ML-DFT-r2SCAN predicts that tetragonal CoMnZrC2 (space group P4/mmm) has an ωp of 2.97 eV.
ML-DFT-r2SCAN predicts that tetragonal CuNi2MgN (space group P4/mmm) has an ωp of 3.50 eV.
ML-r²SCAN, from the Fermi surface gives Sr12ZnNi3Pt (space group P1) a ⟨ωp⟩ of 1.59 eV.
ML-DFT-r2SCAN predicts that orthorhombic TiNi6Y12 (space group Cmmm) has an ωp of 1.68 eV.
ML-DFT-r2SCAN predicts that VMoP2 (space group Imm2) has an ωp of 3.43 eV.
ML-DFT-r2SCAN predicts that Fe12Ag5Ge3Pt16 (space group P-4m2) has an ωp of 4.47 eV.
ML-DFT-r2SCAN predicts that hexagonal InNiAl (space group P-62m) has an ωp of 5.37 eV.
ML-DFT-r2SCAN predicts that Co8Ga2Sb (space group C2/m) has an ωp of 4.58 eV.
ML-DFT-r2SCAN predicts that monoclinic Pt3Ir2In3 (space group C2/m) has an ωp of 3.93 eV.
ML-DFT-r2SCAN predicts that orthorhombic Al3Au2IrTiV2 (space group Amm2) has an ωp of 1.81 eV.
ML-DFT-r2SCAN predicts that orthorhombic ordered Ba0.5Ca0.5Ag5 (space group Pmmm) has an ωp of 5.32 eV.
ML-DFT-r2SCAN gives orthorhombic Au4Cu18In15Sr6Ba5 (space group Pmm2) an ωp of 3.41 eV.
ML-DFT-r2SCAN predicts that orthorhombic Co3HfSc2 (space group Pmmn) has an ωp of 3.51 eV.
ML-DFT-r2SCAN predicts that tetragonal ordered Hf0.5Ti1.5Ru (space group P4/mmm) has an ωp of 3.70 eV.
ML-DFT-r2SCAN gives SrLiNdMgSi2 (space group Amm2) an ωp of 1.23 eV.
ML-DFT-r2SCAN predicts that orthorhombic Ti4MgN5 (space group Ibca) has an ωp of 5.01 eV.
ML-DFT-r2SCAN gives tetragonal Ir4Au4Fe (space group I4/mmm) an ωp of 4.38 eV.
ML-DFT-r2SCAN gives Ni12Mn3Pt (space group P4/mmm) an ωp of 5.12 eV.
ML-DFT-r2SCAN gives orthorhombic BiCr5Sn2 (space group Pbam) an ωp of 2.23 eV.
ML-DFT-r2SCAN predicts that tetragonal Ir2PrSb2 (space group P4/nmm) has an ωp of 3.76 eV.
ML-DFT-r2SCAN predicts that tetragonal Au8W7Ru14Pd4Mg (space group P4/mmm) has an ωp of 3.81 eV.
ML-DFT-r2SCAN predicts that trigonal MnTlTe2 (space group P-3m1) has an ωp of 3.08 eV.
ML-DFT-r2SCAN gives tetragonal Al21Co26Ge2Pt4 (space group I4/mmm) an ωp of 3.47 eV.
ML-DFT-r2SCAN gives orthorhombic TcPuB4 (space group Pbam) an ωp of 1.43 eV.